| crystal | symmetry | case | functional | remark | result |
|---|---|---|---|---|---|
| Ti3NbN2 | Cmcm | - | ML-DFT-r2SCAN | - | predicted VBM–CBM gap 0.00 eV |
| Ac3Bi3SbTe2 | P-3m1 | - | ML-DFT-r2SCAN | - | electron-phonon resistivity at 300 K 70 μΩ·cm |
| monolayer SnS2 on W(110) | - | - | ML-r2SCAN+rVV10 | - | unrelaxed separation energy per unit area 7.60 J/m^2 |
| amorphous Si61B27Al12 oxide | - | - | ML-r2SCAN+rVV10 | a learned potential made the glass | elastic modulus 55 GPa |
| Ca3Ga5 | Cmcm | - | ML-DFT-r2SCAN | - | bulk modulus K 53 GPa |
| β-(Al0.125Ga0.875)2O3/β-Al1.25In0.25Ga0.5O3 interface, pseudomorphic on β-AlIn0.5Ga0.5O3(010) | - | - | an ML model of a dielectric-dependent hybrid with spin–orbit coupling | this method failed a lab check | conduction band offset of β-Al1.25In0.25Ga0.5O3 with respect to β-Al0.25Ga1.75O3 0.51 eV |
| amorphous Nb2O5–Y2O3–P2O5–TiO2 (63.1 mol% Nb2O5, 18.4 mol% Y2O3, 12.6 mol% P2O5, 5.8 mol% TiO2) | - | - | ML-r2SCAN+rVV10 | a learned potential made the glass | ρ 4.31 g cm⁻³ |
| Hf3Ti4Pd8W | Pna2_1 | - | ML-DFT-r2SCAN | - | predicted VBM–CBM gap 0.00 eV |
| La0.8B0.2O2.06N0.23/1L-WS2 | - | - | ML-r2SCAN with hybrid band edges | a learned potential made the glass; this method failed a lab check | conduction band offset of La0.8B0.2O2.06N0.23 with respect to WS2 2.84 eV |
| YSF(0001)/GeSe(100) heterojunction | - | - | ML-r2SCAN+rVV10 with HSE06 band edges | - | valence band offset of YSF with respect to GeSe -1.80 eV |
| a-SiO2/a-HfO2 (oxide layer: 75% Pm + 25% U) | - | - | ML-DFT-r2SCAN | a learned potential made the glass; this method failed a lab check; the HfO2 is largely crystalline | threshold voltage shift -0.365 V |
| Nb4Ti2Si5 | Ibam | Nb and Ti on each other's sites, charge: 0 | ML-DFT-r2SCAN | - | energy cost of swapping two nearby atoms 0.19 eV |
| K2LiNbO4 | P1 | - | ML-GW (G₀W₀@r2SCAN) | - | predicted VBM–CBM gap 7.21 eV |
| CuPd(110) coating on SrMoO4(112) (scheelite type) | - | - | ML-r2SCAN+rVV10 with HSE06 band edges | - | n-type Schottky barrier 1.37 eV |
| Au7In3(012) | P-1 | - | ML-RPBE | - | Ead of O using RPBE 1.50 eV |
| monolayer GaSe on Cr(100) | - | - | ML-r2SCAN+rVV10 | - | unrelaxed separation energy per unit area 4.18 J/m^2 |